Surrogate-model predictions

| crystal | space group | system | method | remark | result |
|---|---|---|---|---|---|
| h-BN | P63/mmc | Ga on B's site next to interstitial Ni | ML-HSE | - | binding energy (positive if they attract) (Ga_B(0) + Ni_i(0) → Ga_B–Ni_i(0)) 0.92 eV |
| β-silicon nitride | - | calcium–silicon complex (Ca_Si–Si_N) | surrogate HSE | - | binding energy (positive if they attract) (Ca_Si(-2) + Si_N(-1) → Ca_Si–Si_N(-3)) -0.88 eV |
| wurtzite beryllium oxide | P63mc, hexagonal | copper–copper complex (Cu_Be–Cu_i) | surrogate HSE | shallow levels aren't counted | transition level above valence band (0/-2) 7.93 eV |
| bulk 2H-tungsten diselenide | - | B_i migration, charge state +1 | ML-estimated r²SCAN | - | migration barrier 1.11 eV |
| monoclinic hafnia | - | copper–copper complex (Cu_i–Cu_i) | surrogate HSE | shallow levels aren't counted | transition level above valence band (+3/+2) 2.18 eV |
| 4H-SiC | P63mc | O on C's site next to interstitial Be | surrogate HSE | - | binding energy (positive if they attract) (Fermi level at the valence band's top) -2.09 eV |
| zinc-blende indium phosphide | - | silicon–tungsten complex (Si_In–W_In) | surrogate HSE | shallow levels aren't counted | transition level above valence band (+2/+1) 1.03 eV |
| α-SnO | P4/nmm | Br on O's site next to N on O's site | ML-predicted HSE | - | binding energy (positive if they attract) (Br_O(+1) + N_O(-1) → Br_O–N_O(0)) 0.36 eV |
| θ-aluminum oxide | - | beryllium–strontium complex (Be_Al–Sr_Al) | ML-HSE | shallow levels aren't counted | transition level above valence band (+1/0) 0.69 eV |
| wurtzite gallium nitride | - | nitrogen interstitial neighboring a vanadium interstitial | ML-predicted HSE | - | binding energy (positive if they attract) (N_i(0) + vanadium_i(+2) → N_i–vanadium_i(+2)) 2.23 eV |
| baddeleyite (zirconium dioxide) | - | oxygen–silicon complex (O_Zr–Si_Zr) | ML-estimated HSE | shallow levels aren't counted | transition level above valence band (+1/0) 1.59 eV |
| bixbyite indium(III) oxide | Ia-3, cubic | zinc–nitrogen complex (Zn_In–N_i) | ML-predicted HSE | - | binding energy (positive if they attract) (Fermi level at the host's own trapped hole's level) 1.14 eV |